Estimated by a model fitted to DFT

crystal & case & functional & remark & result \\
\hline
silicon (Si) & complex formed by a chromium interstitial defect and a nickel interstitial defect & surrogate hybrid DFT (HSE06) & - & pairing energy for neutral pair from neutral constituents (positive if bound) 0.3 eV \\
4H-silicon carbide & complex formed by arsenic on the carbon site and bismuth on the carbon site & estimated hybrid DFT (HSE06) & - & pairing energy for As$_{\mathrm{C}}^{+1}$ + Bi$_{\mathrm{C}}^{-1}$ -> (As$_{\mathrm{C}}$–Bi$_{\mathrm{C}}$)$^{0}$ (positive if bound) 0.23 eV \\
tetragonal zirconium oxide & Pt$_{\mathrm{i}}$ diffusion, +2 charge state & ML-predicted DFT (r2SCAN) & - & migration barrier 2.24 eV \\
zinc(II) oxide (ZnO) & Sn$_{\mathrm{i}}$ diffusion, neutral & ML-estimated DFT (r2SCAN) & - & migration barrier 0.89 eV \\
monoclinic hafnium dioxide & complex formed by tantalum on the hafnium site and tungsten on the hafnium site & estimated hybrid DFT (HSE06) & - & pairing energy for E$_F$ at midgap (positive if bound) -0.12 eV \\
rutile titania & complex formed by carbon on the titanium site and yttrium on the titanium site & surrogate hybrid DFT (HSE06) & shallow levels aren't counted & (0/-1) level relative to the valence band maximum 0.66 eV \\
alpha-aluminium oxide & complex formed by gallium on the aluminum site and lanthanum on the aluminum site & ML-hybrid DFT (HSE06) & shallow levels aren't counted & (0/-2) level relative to the valence band maximum 7.32 eV \\
hexagonal lanthanum(III) oxide & diffusion of the Cl$_{\mathrm{O}}$-V$_{\mathrm{O}}$ complex, +1 charge state & ML-predicted DFT (r2SCAN) & - & migration barrier 2.53 eV \\